Neural-network predictions (not simulated directly).

A dilute Pt solute in Rh in Fm-3m was studied in ML-r2SCAN, where its heat of solution from its element equals -0.08 eV.